Crystal & Space group & Case & Theory & Remark & Result \\
\hline
VIr$_3$ on β-Ga$_2$O$_3$(001) & - & - & ML-r2SCAN with HSE06 band edges & this method failed a lab check & n-SBH 0.59 eV \\
RuSr$_2$F$_8$ & #12 & - & ML-r²SCAN & - & incompressibility 56 GPa \\
amorphous Te$_{0.44}$Si$_{0.29}$Ta$_{0.27}$ & - & - & ML-r2SCAN+rVV10 & a learned potential made the glass & energy of formation -0.16 eV per atom \\
Re-doped Pt at 550 K & - & - & ML-r²SCAN & - & Gibbs energy of GB segregation -0.01 eV \\
lanthanum thorium gallium selenide (La$_8$ThGa$_2$Se$_8$) & R$\bar{3}$m & (10$\bar{1}$4) face & ML-r²SCAN & - & WF 2.80 eV \\
titanium zinc carbide (Ti$_6$Zn$_2$C) & P$\bar{3}$m1 & (0001) face & ML-r²SCAN & - & WF 4.32 eV \\
zinc(II) oxide (ZnO) & F$\bar{4}$3m & hydrogen interstitial defect & ML-HSE & further charges may be stable & trap level E$_t$ − E$_v$ (+1/0) 2.40 eV \\
AlAg$_2$ intermetallic & I4/mcm & - & ML-r2SCAN+rVV10 & - & ΔH$_f$ 0.00 eV per atom \\
Ce(001) coating on KCl(110) & - & - & ML-r2SCAN+rVV10 with HSE06 band edges & - & n-SBH 1.22 eV \\
hafnium (Hf) & P6$_3$/mmc & dilute Co solute & ML-r²SCAN & - & heat of solution ΔH$_{sol}$ from the pure element 1.07 eV \\
Pb-doped Rh at 700 K & - & - & ML-r²SCAN & - & Gibbs energy of GB segregation -0.87 eV \\
BeLi$_4$BaP$_8$O$_{24}$ & I$\bar{4}$ & interstitial oxygen & ML-HSE & further charges may be stable & trap level E$_t$ − E$_v$ (+1/0) 1.77 eV \\